# Approximate values from a learned model (not first-principles results)

The (2-1-12) facet of La1 O6 Sb1 Si1 (space group P312) (from the bulk band edges) was studied in ML-HSE, where its ionisation energy equals 8.2 eV.
Within ML-r²SCAN+rVV10, the (111) facet of Br2 Fe2 S1 (space group Pnma) (from the bulk band edges) is found to have an ionisation energy of 5.6 eV.
Within ML-r²SCAN, the (110) surface of SrSnAs2 (space group I-42d) (from the bulk band edges) is found to have an ionisation energy of 3.9 eV.
Within ML-r²SCAN, the (010) facet of As4 Ge1 Mg2 (space group Pnma) (from the bulk band edges) is found to have an ionisation energy of 4.9 eV.
Within ML-r²SCAN, the (001) facet of In2 O4 Sr1 (space group P2_1/c) (from the bulk band edges) is found to have an ionisation energy of 5.8 eV.
The (001) facet of Ba1 O5 Ti2 (space group Pnma) (from the bulk band edges) was studied in ML-HSE, where its ionisation energy equals 7.1 eV.
The (100) surface of NaFeV2O7 (space group P-1) (from the bulk band edges) was studied in ML-HSE, where its ionisation energy equals 8.7 eV.
Within ML-r²SCAN, the (0001) facet of B1 O3 Rh1 (space group R-3c) (from the bulk band edges) is found to have an ionisation energy of 5.7 eV.
Within ML-HSE, the (001) facet of Ba1 Bi3 Co1 Ir3 O12 Sr1 (space group P-1) (from the bulk band edges) is found to have an ionisation energy of 3.6 eV.
Within ML-r²SCAN+rVV10, the (100) facet of ordered Al0.125Ga0.875Sb (space group F-43m) (from the bulk band edges) is found to have an ionisation energy of 4.5 eV.
The (110) surface of Sr3CaSi2 (space group Ibam) (from the bulk band edges) was studied in ML-r²SCAN, where its ionisation energy equals 2.4 eV.
Within ML-r²SCAN, the (010) facet of As1 Ge1 Mg1 P1 (space group Cc) (from the bulk band edges) is found to have an ionisation energy of 5.3 eV.
Within ML-HSE, the (310) facet of ordered In0.125Al0.875As (space group F-43m) (from the bulk band edges) is found to have an ionisation energy of 5.6 eV.
Within ML-r²SCAN, the (010) facet of Cu2 Fe1 Mn1 O4 (space group P-1) (from the bulk band edges) is found to have an ionisation energy of 4.8 eV.
Within ML-r²SCAN+rVV10, the (101) facet of In1 S4 Sb1 (space group Ibca) (from the bulk band edges) is found to have an ionisation energy of 6.1 eV.
Within ML-r²SCAN, the (20-3) facet of Cu1 O36 Rh14 Si7 (space group C2) (from the bulk band edges) is found to have an ionisation energy of 5.9 eV.